Surrogate-model predictions

Calculations on the orthorhombic CuTe (001)/L12 ScRh₃ (100) interface with surrogate r2SCAN+rVV10 yield a work of separation of 2.22 J/m². Calculations on I41/amd Mo2N(101) on I4/mmm La2BiO2(101) with surrogate r2SCAN+rVV10 yield a work of separation of 2.58 J/m². With surrogate r2SCAN+rVV10, we obtain for the cubic AgCl (100)/tetragonal ScVO₄ (101) interface a work of separation of 0.64 J/m². With surrogate r2SCAN+rVV10, we obtain for the interface between Rh (111) and ilmenite-structured MgTiO₃ (0001) (remark: this method failed a lab check: a work of adhesion's change between two substrates) a work of separation of 1.09 J/m². With surrogate r2SCAN+rVV10, we obtain for the rhombohedral Pt₂Te₃ (0001)/cubic BAs (111)B interface (remark: this method failed a lab check: work of separation) a work of separation of 0.4 J/m². With surrogate r2SCAN+rVV10, we obtain for Fm-3m AgBr(110) on P-43m Cu3NbSe4(110) a work of separation of 0.83 J/m². With surrogate r2SCAN+rVV10, we obtain for Fm-3m HfO2(110) on P63/mmc LiNbO2(0001) a work of separation of 1.73 J/m². With surrogate r2SCAN+rVV10, we obtain for Fm-3m CoSi2(110) on Pm-3m KHgF3(110) (remark: this method failed a lab check: work of separation) a work of separation of 1.89 J/m².